Machine-learning estimates, not calculations

estimated HSE06 gives C on N's site next to Zr on Si's site in β-Si3N4 a binding energy for all-neutral constituents of -0.44 eV.

ML-predicted HSE06 gives the first-neighbour pair formed by C on the La sublattice and a single Nb atom replacing La in hexagonal La2O3 (remark: shallow levels aren't counted) an energy of the +1/-1 transition above the valence band top of 3.89 eV.

surrogate HSE06 gives an interstitial Cu atom with interstitial Na as its nearest neighbour in silicon (remark: shallow levels aren't counted) a ε(+1/0) above the valence band maximum of 0.95 eV.

ML-estimated HSE06 gives a nearest-neighbor pair of a manganese atom at an interstitial site and cadmium substituting for gallium in wurtzite GaN a binding energy at E_F = the valence band's top of 1.58 eV.